Learned estimates of DFT results for real and hypothetical materials (not calculations):

## Fe$_{3}$Ga (I4/mcm, tetragonal), interchange of one Ga atom and one Fe atom, charge: 0
ML-r2SCAN results
site-exchange energy for two neighboring atoms: 0.7 eV

## NbS$_{2}$Si (P6$_{3}$/mmc, hexagonal), interchange of one Nb atom and one Si atom, charge: 0
ML-r2SCAN results
site-exchange energy for two neighboring atoms: 4.1 eV

## tristrontium tungstate (P2$_{1}$/c, monoclinic), interchange of one Sr atom and one W atom, charge: 0
ML-r2SCAN results
site-exchange energy for two neighboring atoms: 4.9 eV

## C$_{2}$LaSc (P4$_{2}$/mmc, tetragonal), interchange of one C atom and one Sc atom, charge: 0
ML-r2SCAN results
site-exchange energy for two neighboring atoms: 5.6 eV

## GeS (Pnma), S and Ge on each other's sites, charge: 0
ML-r2SCAN+rVV10 results
site-exchange energy for two neighboring atoms: 3.6 eV

## AgMg (Pm$\bar{3}$m, cubic), interchange of one Ag atom and one Mg atom, charge: 0
ML-r2SCAN results
site-exchange energy for two neighboring atoms: 0.9 eV

## O$_{6}$SSm$_{2}$ (C2/c, monoclinic), interchange of one Sm atom and one S atom, charge: 0
ML-r2SCAN results
site-exchange energy for two neighboring atoms: 6.5 eV

## B$_{2}$MoV$_{2}$ (P4/mbm, tetragonal), interchange of one Mo atom and one B atom, charge: 0
ML-r2SCAN results
site-exchange energy for two neighboring atoms: 5.6 eV

## GaLi$_{2}$Rh (F$\bar{4}$3m, cubic), interchange of one Li atom and one Rh atom, charge: 0
ML-r2SCAN results
site-exchange energy for two neighboring atoms: 0.4 eV

## triclinic C6H4AgN3O3 (No. 2), C_Ag + Ag_C antisite pair, charge: 0
ML-r2SCAN results
site-exchange energy for two neighboring atoms: 3.2 eV

## Ag$_{2}$O$_{7}$Pd$_{2}$ (Fd$\bar{3}$m, cubic), interchange of one O atom and one Ag atom, charge: 0
ML-r2SCAN results
site-exchange energy for two neighboring atoms: 3.1 eV

## LaTm4Zn9Ge2Au3 (R-3m), Ge and Zn on each other's sites, charge: 0
ML-r2SCAN results
site-exchange energy for two neighboring atoms: 0.2 eV

## Ga$_{12}$V (Im$\bar{3}$, cubic), interchange of one Ga atom and one V atom, charge: 0
ML-r2SCAN results
site-exchange energy for two neighboring atoms: 1.9 eV

## Ga$_{2}$In (Fm$\bar{3}$m, cubic), interchange of one In atom and one Ga atom, charge: 0
ML-r2SCAN results
site-exchange energy for two neighboring atoms: 0.2 eV

## C$_{3}$La$_{2}$W (Cmce, orthorhombic), interchange of one C atom and one W atom, charge: 0
ML-r2SCAN results
site-exchange energy for two neighboring atoms: 5.3 eV

## Nb8RuN7 (P-6m2), N and Nb on each other's sites, charge: 0
ML-r2SCAN results
site-exchange energy for two neighboring atoms: 10.3 eV

## Pt$_{5}$Re (P2/m, monoclinic), interchange of one Re atom and one Pt atom, charge: 0
ML-r2SCAN results
site-exchange energy for two neighboring atoms: 0.4 eV

## Ba$_{2}$Cu$_{4}$PbSi$_{3}$ (P$\bar{4}$m2, tetragonal), interchange of one Si atom and one Cu atom, charge: 0
ML-r2SCAN results
site-exchange energy for two neighboring atoms: 0.1 eV

## PoSeTe (P2$_{1}$/m, monoclinic), interchange of one Te atom and one Se atom, charge: 0
ML-r2SCAN results
site-exchange energy for two neighboring atoms: 0.2 eV

## As$_{3}$Ca$_{4}$N$_{9}$Sr$_{2}$ (Cmc2$_{1}$, orthorhombic), interchange of one N atom and one As atom, charge: 0
ML-r2SCAN results
site-exchange energy for two neighboring atoms: 4.8 eV

## TiN2 (Fddd), N and Ti on each other's sites, charge: 0
ML-r2SCAN results
site-exchange energy for two neighboring atoms: 7.8 eV

## IrO$_{16}$Zr$_{7}$ (Immm, orthorhombic), interchange of one Ir atom and one Zr atom, charge: 0
ML-r2SCAN results
site-exchange energy for two neighboring atoms: 1.0 eV

## PrSnGe (Cmcm), Ge and Sn on each other's sites, charge: 0
ML-r2SCAN results
site-exchange energy for two neighboring atoms: 0.3 eV

## Ge$_{4}$Mg$_{3}$Ti$_{6}$Zr$_{3}$ (R3m, rhombohedral), interchange of one Ge atom and one Zr atom, charge: 0
ML-r2SCAN results
site-exchange energy for two neighboring atoms: 1.8 eV

## C$_{4}$H$_{6}$NiS$_{6}$ (P2$_{1}$/c, monoclinic), interchange of one H atom and one C atom, charge: 0
ML-r2SCAN+rVV10 results
site-exchange energy for two neighboring atoms: 1.3 eV

## NiPd$_{3}$Ta (P$\bar{1}$, triclinic), interchange of one Ta atom and one Ni atom, charge: 0
ML-r2SCAN+U results
site-exchange energy for two neighboring atoms: 1.1 eV

## Mg$_{3}$Np$_{2}$O$_{8}$ (Cmce, orthorhombic), interchange of one Mg atom and one Np atom, charge: 0
ML-r2SCAN results
site-exchange energy for two neighboring atoms: 2.2 eV

## AlAsC$_{2}$Ti$_{4}$ (P$\bar{6}$m2, hexagonal), interchange of one Al atom and one As atom, charge: 0
ML-r2SCAN results
site-exchange energy for two neighboring atoms: 0.7 eV

## K$_{3}$S$_{6}$Sc$_{2}$Y (C2/m, monoclinic), interchange of one Y atom and one K atom, charge: 0
ML-r2SCAN results
site-exchange energy for two neighboring atoms: 1.8 eV

## sodium scandium tetrafluoride (C2/c, monoclinic), interchange of one Sc atom and one Na atom, charge: 0
ML-r2SCAN results
site-exchange energy for two neighboring atoms: 1.5 eV

## Cu$_{2}$Pu (P6/mmm, hexagonal), interchange of one Cu atom and one Pu atom, charge: 0
ML-r2SCAN results
site-exchange energy for two neighboring atoms: 2.5 eV

## BaNb2V2O11 (R-3m), Nb and V on each other's sites, charge: 0
ML-r2SCAN results
site-exchange energy for two neighboring atoms: 1.7 eV